Machine-learning estimates, not calculations

Migration of the antimony interstitial in MgO (3+ charge state) was studied in surrogate r2SCAN, where its migration barrier equals 2.16 eV.